Approximate values from a learned model for possibly hypothetical materials (not first-principles results).

Y3Zn8In in R3m, (11-20) surface plane; ML-r2SCAN+rVV10; E_surf: 1.35 J/m^2
Y3Pd2AgIn3 in P-62m; ML-r2SCAN; ħω_p: 3.71 eV
ZnO/Ga0.8125Al0.1875N, (0001) orientation, at the in-plane lattice constant of Mg0.375Zn0.625O; ML-HSE06+SOC (remark: this method failed a lab check); conduction band discontinuity ΔEc (positive if higher in Al0.1875Ga0.8125N): 0.52 eV
Bi2Te3Mo5Pt8 in R-3m; ML-r2SCAN, quasi-harmonic to first order; mean linear thermal expansion coefficient at 300 K from r2SCAN: 9.6 10⁻⁶/K
BeAlSnN3 in Cc; ML-HSE06; predicted Eg: 3.50 eV
amorphous Si29.2Sc5.2Al3O46.3N16.3; ML-r2SCAN (remark: a learned potential made the glass); formation energy: -2.47 eV atom⁻¹
Na2GaAlO4 in P2/m, (001) surface plane; ML-r2SCAN; ionization potential (IP): 2.36 eV
La4AuIn3As2 in R-3m, (10-12) surface plane; ML-r2SCAN; work function: 3.32 eV
Mg18As3P3N7 in P2_1/c; ML-r2SCAN+rVV10; ΔEf: -0.82 eV atom⁻¹
solid solution of calcium in palladium at a temperature of 800 K; ML-r2SCAN; ΔG_seg at grain boundaries: -0.51 eV
Gd2UHfO8 in Pmm2; ML-r2SCAN; hole eff. mass: 2.01 m_e
MgMoO4·H2O in P-1, Mg-site Na (Na_Mg), in the growth limit that most favours this defect; ML-r2SCAN with HSE06 band edges (remark: further charges may be stable); formation energy with the Fermi level at midgap: 0.99 eV
AlAs0.75Sb0.25/In0.5625Al0.4375As0.9375P0.0625 on InP0.75Sb0.25(001); ML-HSE06+SOC (remark: this method failed a lab check); conduction band discontinuity ΔEc (positive if higher in In0.5625Al0.4375As0.9375P0.0625): -0.29 eV
ScRh2 in P6/mmm, (10-12) surface plane; ML-r2SCAN; E_surf: 1.90 J/m^2
CaF2(110) [Fm-3m]/Sm2O2S(01-11) [P-3m1]; ML-r2SCAN+rVV10 with HSE06 band edges (remark: 4f levels left out); valence band discontinuity ΔEv (positive if higher in CaF2): -4.23 eV
DyMnTe in P6_3mc; ML-PBEsol; electron-phonon resistivity at 300 K: 120 μΩ-cm
silicon yttrium tantalum oxynitride glass (Si0.43Y0.41Ta0.16O1.295N0.387); ML-r2SCAN (remark: a learned potential made the glass); predicted Eg including tail states: 3.20 eV
β-Ga2O3(001) contacted by ScNiSi; ML-r2SCAN with HSE06 band edges (remark: this method failed a lab check); Ec − EF at the interface: -0.04 eV
BaSn0.5Ti0.5O3/PbHf0.5Sn0.5O3 on Ba0.5Sr0.5HfO3(001); an ML model of a dielectric-dependent hybrid+SOC (remark: this method failed a lab check); valence band discontinuity ΔEv (positive if higher in BaSn0.5Ti0.5O3): -0.72 eV
Bi4MnS7 in Cm; ML-r2SCAN+rVV10; me*: 0.30 m_e
SrTa2V2O11 in Cc; ML-r2SCAN; predicted Eg: 3.05 eV
Fm-3m PbS(100) on Pmc21 ScAlN2(010) [wurtzite (10-10)]; ML-r2SCAN+rVV10 with HSE06 band edges; valence band discontinuity ΔEv (positive if higher in PbS): 1.21 eV
TaRu6Cu in P4/mmm, Cu and Ru on each other's sites, charge: 0; ML-r2SCAN; antisite pair formation energy (nearby sites): -0.33 eV
Mn3ZnC in Pm-3m; ML-PBEsol; electron-phonon resistivity at 300 K: 69 μΩ-cm
Si0.58Ga0.33Sb0.09 glass; ML-r2SCAN+D3 (remark: a learned potential made the glass); formation energy: -0.38 eV atom⁻¹
Ir(001) on Nb2O5(110) (B-type pentoxide structure); ML-r2SCAN+rVV10 with HSE06 band edges; Ec − EF at the interface: 1.36 eV
Te0.71Se0.19Ga0.1 glass; ML-r2SCAN+rVV10 (remark: a learned potential made the glass); formation energy: -0.03 eV atom⁻¹
Si0.81Sb0.07As0.06Te0.06 glass; ML-r2SCAN+D3 (remark: a learned potential made the glass); formation energy: -0.25 eV atom⁻¹
Na3Mn5V2Te8Se4 in Pmmm; ML-r2SCAN+rVV10 (remark: without LO-TO splitting); highest Γ-point phonon frequency: 262 cm^-1
Cs2BaTe2 in Ibam, (211) surface plane, from the bulk band edges; ML-r2SCAN+rVV10; ionization potential (IP): 3.63 eV
IrSi3P3 in P1; ML-r2SCAN+rVV10; directionally averaged lattice thermal conductivity κl at 300 K for a monoisotopic composition (Peierls–Boltzmann equation, r2SCAN): 35 W/(m K)
K3Rb3Sb2O16 in P2/m; ML-HSE06; ε_inf: 2.39